Formula  Functional  Remark  Work of separation W_sep without relaxation [J/m^2]
ScMo in contact with HfO2  ML-r²SCAN  a learned potential made the glass  3.71